Crystal  Symmetry  System  Functional  Remark  Result
As3Se2S2  C2/m  -  ML-r²SCAN+rVV10  -  bulk modulus 30.8 GPa
MoTe2(0001) (P63/mmc)/CdBr2(0001) (P63mc) [4H polytype] stack  -  -  ML-r²SCAN+rVV10 with HSE06 band edges  -  valence offset (film less substrate) 2.79 eV
Ge7Si25  P1  substitutional terbium impurity at the germanium site, under the most favorable growth conditions for the defect  ML-r²SCAN with HSE06 band edges  further charges may be stable  formation energy with Fermi level in mid gap 3.00 eV
amorphous aluminum zirconium silicon oxynitride (Al0.92Zr0.05Si0.03O1.027N0.342)  -  -  ML-r²SCAN+rVV10  a learned potential made the glass  formation energy -2.72 eV/atom
Ba6Sr6CdAgGe6Pt4  P-31c  -  ML-DFT-r2SCAN  -  plasma frequency 1.57 eV
SrHfO3/PbZr0.75Ti0.25O3 on PbHf0.75Sn0.25O3(001)  -  -  an ML model of a dielectric-dependent hybrid with spin–orbit coupling  this method failed a lab check  electron barrier from the first layer into the second -1.84 eV
Hg5Ge6As4Se10  P-1  -  ML-DFT-HSE06  -  electronic permittivity 9.1
(301) Au5Fe4 surface  I4/mmm  -  ML-RPBE  -  adsorption energy of H by RPBE -0.15 eV
ZnCuSiO4  P4122  neutral oxygen vacancy, oxygen chemical potential at its upper limit  ML-r²SCAN+U  -  formation energy 4.13 eV
Tl2WO4 (thallium tungstate)  Pnma  -  ML-DFT-r2SCAN  without LO-TO splitting  highest zone-center phonon frequency 939 cm⁻¹
AgFe2Al  R-3m  -  ML-DFT-r2SCAN  -  plasma frequency 5.57 eV
AlS (aluminum monosulfide)  R3m  carbon in an interstitial position  an ML model of the study of a defect (r²SCAN+rVV10, against HSE06's band edges)  further charges may be stable  defect's formation energy in mid-gap, under the growth that favours it 3.40 eV
monolayer MoS2 on Rh(100)  -  -  ML-r²SCAN+rVV10 with HSE06 band edges  this method failed a lab check  electron barrier 0.89 eV
MgCoF4  I-42m  (001) surface, from the bulk band edges  ML-DFT-HSE06  -  ionization potential 8.41 eV
Rb6TeO6  R-3  -  ML-DFT-r2SCAN  -  hole mass 11.6 m_e
Ag(110) (Fm-3m) on top of CsN3(101) (I4/mcm)  -  -  ML-r²SCAN+rVV10 with HSE06 band edges  this method failed a lab check  electron barrier 2.37 eV